Machine-learning estimates, not calculations

With ML-estimated HSE06, we obtain for Zr on the Al sublattice directly beside substitutional Nb on the Al site in α-Al2O3 a binding energy for E_F pinned at the valence band's top of -0.71 eV.
Calculations on Co(i)^+1 in LaAlO3 (rhombohedral) with estimated HSE06 yield a migration energy of 1.22 eV.
Calculations on the Na_i defect directly beside Mg on the C sublattice in C in Fd-3m with ML-predicted HSE06 yield a neutral-state association energy of 5.96 eV.
Calculations on Si atom at an interstitial site with charge 0 in ZrO2 (monoclinic) with ML-predicted HSE06 yield a rate-limiting migration barrier of 2.23 eV.
With ML-HSE06, we obtain for Ag on Mg's site next to interstitial H in B1 MgO a defect-pair binding energy for Ag_Mg(0) + H_i(+1) → Ag_Mg–H_i(+1) of 0.4 eV.
Calculations on the Cl-on-Si substitution with Ag at a site normally held by Si as its nearest neighbour in diamond cubic Si in Fd-3m with ML-estimated HSE06 yield a complex binding energy, Ag_Si(-1) + Cl_Si(0) → Ag_Si–Cl_Si(-1) of 2.72 eV.
With ML-HSE06, we obtain for a P_Si substitution paired with interstitial manganese in β-Si3N4 (remark: shallow levels aren't counted) a distance of the 0/-1 level below the conduction band of 2.14 eV.
Calculations on Ge on interstitial sites [-2] in ZrSiO4 (zircon-type) with ML-estimated HSE06 yield a migration energy of 0.74 eV.
Calculations on a Li_i interstitial beside Sc substituting for Si in low quartz (SiO2) with surrogate HSE06 (remark: shallow levels aren't counted) yield a (0/-2) level measured from the valence band maximum of 7.45 eV.
Calculations on the nearest-neighbour pair of Si occupying one O site and one Te atom in place of a host O atom in polar orthorhombic HfO2 with ML-predicted HSE06 yield an energy released by the reaction Si_O(+2) + Te_O(0) → Si_O–Te_O(+2) of 1.87 eV.
With estimated HSE06, we obtain for the 0 state of the Ge interstitial in YF3 (orthorhombic) an activation energy for migration of 0.73 eV.
With surrogate HSE06, we obtain for B on Be's site next to Cu on Be's site in wurtzite BeO (remark: shallow levels aren't counted) a ε(-2/-4) − E_V of 8.93 eV.
Calculations on W on Sn's site next to interstitial Co in rutile SnO2 with ML-HSE06 yield a Fermi-level-dependent binding energy at the conduction band's bottom of 0.36 eV.
Calculations on a nearest-neighbor pair of substitutional Zn on the Hf sublattice and Re replacing a Hf atom in HfSiO4 in I41/amd with ML-HSE06 (remark: shallow levels aren't counted) yield a -5/-6 ionization level above the VBM of 7.24 eV.
Calculations on interstitially diffusing Ru with charge +2 in MoS2 (bulk 2H) with ML-estimated r2SCAN yield an energy barrier for diffusion (excluding formation) of 1.32 eV.
With ML-estimated r2SCAN meta-GGA, we obtain for migration of the vanadium interstitial in diamond-cubic Ge (charge state +3) a migration barrier of 1.18 eV.